Estimated by a model fitted to DFT

Substitutional Sn on the Al site adjacent to interstitial O in α-Al2O3 was studied in estimated HSE06 (remark: shallow levels aren't counted), where its CBM-referenced depth of ε(+2/+1) equals 7.22 eV.

The Al_Si-Co_i pair in zinc-blende SiC was studied in surrogate HSE06 (remark: shallow levels aren't counted), where its position of the +1/0 level above the VBM equals 1.3 eV.

The Cu_Hf-Sn_Hf pair in baddeleyite-type HfO2 was studied in ML-predicted HSE06, where its energy gain upon Cu_Hf(-3) + Sn_Hf(0) → Cu_Hf–Sn_Hf(-3) equals 0.23 eV.

Within estimated HSE06, In at a site normally held by Si immediately neighbouring a single Si atom replacing Hf in hafnon (HfSiO4) is found to have a complex binding energy with E_F at the conduction band's bottom of 0.07 eV.

Within surrogate HSE06, the nearest-neighbour configuration of Sn substituting for Ca and an interstitial F atom in α-CaF2 (remark: shallow levels aren't counted) is found to have a transition level for -1/-3 relative to the VBM of 8.82 eV.

Within ML-predicted HSE06, substitutional Zn on the Ga site adjacent to an interstitial Ni atom in zinc-blende GaAs (F-43m) is found to have a binding energy associated with Zn_Ga(-1) + Ni_i(0) → Zn_Ga–Ni_i(-1) of 0.17 eV.

Within ML-estimated HSE06, La occupying one Ga site as a nearest neighbour of a vacant Ga site in crystalline InGaZnO4, with Ga and Zn ordered in rows is found to have a binding energy (positive if they attract) (Fermi level at mid-gap) of 1.13 eV.

A complex of substitutional Sr on the Ga site and Mg occupying one Ga site at nearest-neighbour separation in CuAu-type InGaAs2 (an ordered alloy) was studied in ML-predicted HSE06, where its binding energy evaluated at the conduction band's bottom equals -0.3 eV.

Within ML-HSE06, an iron atom occupying a lanthanum site paired with nickel in place of one lanthanum atom in hexagonal La2O3 is found to have a binding energy (attraction positive) for Fe_La(-1) + Ni_La(-2) → Fe_La–Ni_La(-3) of 0.24 eV.

Within surrogate HSE06, a complex of an interstitial Mn atom and the Ge-on-Ga substitution at nearest-neighbour separation in wurtzite GaN (P63mc) (remark: shallow levels aren't counted) is found to have a +3/+2 level relative to the VBM of 1.03 eV.

The nearest-neighbour configuration of the N interstitial and a single Li atom replacing Zn in B4 ZnO was studied in ML-estimated HSE06, where its pair binding energy at total charge +1 equals 1.98 eV.

Within estimated HSE06, Nb on B's site next to Sc on B's site in bulk hexagonal BN is found to have an energy gain upon Nb_B(-1) + Sc_B(-1) → Nb_B–Sc_B(-2) of 1.12 eV.